Estimates, from a fitted model

Columns: ML-estimated Debye temperature [K]; ML-estimated modulus of rigidity [GPa]; ML-estimated energy of formation [eV/atom]; ML-estimated atomic volume [Å³/atom]
Ba0.55Eu0.45Pb3 127, 17.7, -0.49, 31.3
NbSiNi$_{2}$ 297, 68, -0.56, 12.65
CoYbBaTe$_{3}$ 165, 18.3, -1.25, 30.4
Ni$_{2}$SrS$_{2}$ 300, 32.6, -1.04, 17.58
SrCsSb 134, 8.3, -0.92, 44.4
Cu$_{4}$MgEr 293, 42.2, -0.24, 15.48
FeSbTe 356, 74, -0.17, 20.6
TaFe$_{1.13}$Cd$_{0.1}$Te$_{3}$ 173, 19.2, -0.31, 24.8
Ir$_{2}$AlMn 321, 109, -0.61, 13.78
Fe$_{0.25}$Pt$_{0.75}$SbS 296, 47.7, -0.51, 19.54
CuCd$_{2}$SrAs$_{3}$ 237, 28.8, -0.52, 22.9
Pd$_{13}$Zn$_{126}$ 310, 40.7, -0.20, 14.66
AgAl0.8Ga0.2Te2 184, 16.9, -0.41, 29.6
EuCo4Sb12 274, 55, -0.27, 22.7
Pd$_{0.45}$Pt$_{0.55}$Te$_{2}$ 206, 28.9, -0.30, 24.3
BiPrSe 201, 32.2, -1.48, 28.3